Properties predicted by machine learning

| formula | symmetry | system | method | remark | result |
|---|---|---|---|---|---|
| rhombohedral InSe(0001)/TiO2(110) [P42/mnm] | - | - | ML-r2SCAN+rVV10 with HSE06 band edges | - | band offset VBM(InSe) − VBM(TiO2) 2.41 eV |
| α-Al(111)/cubic BaSnO3(100) interface, fit 2 | - | - | ML-r2SCAN+rVV10 | this method failed a lab check | interfacial work of separation 2.13 J m-2 |
| lanthanum zinc titanate | P21/c | Zn-on-La antisite defect (ZnLa), in the growth that favours it most | ML-r2SCAN with HSE06 band edges | further charges may be stable | defect formation energy at mid-gap 1.09 eV |
| NaSr3RuO6 | R-3c | - | ML-DFT-r2SCAN | - | hole mass 7.2 m₀ |
| CuGa2AsSe2 | C2 | Se interstitial (Se_i) | ML-DFT-HSE06 | further charges may be stable | E(+/0) - E_VBM 0.17 eV |
| Hf4CO | I41md | (110) surface | ML-DFT-PBEsol | - | work function Φ 3.59 eV |
| Ca2Zn4GeSi3 | P-4m2 | (001) facet | ML-DFT-r2SCAN | - | work function Φ 3.81 eV |
| Hf2RhIrAs2 | Pm | Te-for-As substitution (TeAs) | ML-DD-RSH-CAM | further charges may be stable | acceptor ionization energy (0/−) 0.82 eV |
| In3PS4 | I-43m | at 300 K | ML-DFT-r2SCAN | - | kL (no isotope scattering) 0.59 W/(m·K) |
| Al7FeGe2O16 | Cmmm | - | ML-DFT-r2SCAN | - | elastic shear modulus 138 GPa |
| In4GeS4 | Pa-3 | Zn on Ge's site | an ML model of the study of a defect (r2SCAN, against HSE06's band edges, with one trapped carrier's self-interaction removed) | further charges may be stable | ΔEf of the defect at midgap under optimal growth conditions for its formation 2.23 eV |
| Ga0.4375In0.5625Sb/Cd0.8125Mg0.1875S0.5625Se0.4375 interface (substrate: InP(001)) | - | - | ML-HSE06+SOC | this method failed a lab check | band offset CBM(Cd0.8125Mg0.1875S0.5625Se0.4375) − CBM(In0.5625Ga0.4375Sb) -0.37 eV |
| amorphous Ti-doped HfO2 (4 cation % Ti) | - | - | ML-r2SCAN with HSE06's shift | a learned potential made the glass; this method failed a lab check | predicted Tauc bandgap Eg 4.76 eV |
| In4SiGe3S4 | I4/mcm | N-for-S substitution (NS) | ML-DFT-HSE06 | further charges may be stable | E(+/0) - E_VBM 0.07 eV |
| Ga on ZnTe(001) | - | - | ML-DFT-r2SCAN | - | interface energy 0.49 J m-2 |
| RaZnO2 | Cmcm | - | ML-DFT-r2SCAN | - | electron band mass 0.30 m₀ |
| amorphous S-Sb-Hf (31 at.% Sb and 25 at.% Hf, balance S) | - | - | ML-r2SCAN+rVV10 | a learned potential made the glass | ΔEf -0.87 eV/atom |
| Fr3Ba3Cu3As4 | P-1 | - | ML-DFT-HSE06 | - | predicted band-gap energy 1.09 eV |
| BaGa2Te4 | Cccm | (011) surface | ML-r2SCAN+rVV10 | - | VBM depth below vacuum 5.63 eV |
| Sr4NiMn2O9 | P1 | - | ML-r2SCAN+U | - | hole mass 16.0 m₀ |
| Co5AlPt2 | Immm | (114) facet | ML-DFT-PBEsol | - | surface energy γ 2.12 J m-2 |
| Zr2Ti3Co10Si5Pt15 | Cmcm | neutral Ti monovacancy (VTi), Ti-rich | ML-DFT-r2SCAN | - | E_f 3.36 eV |
| Hf2Co2Cu | Immm | - | ML-DFT-r2SCAN | - | elastic shear modulus 47.7 GPa |
| amorphous Ga-Se-Te-Ge (26 at.% Se, 21 at.% Te and 20 at.% Ge, balance Ga) | - | - | ML-r2SCAN+D3 | a learned potential made the glass | predicted Eg excluding tail states 1.50 eV |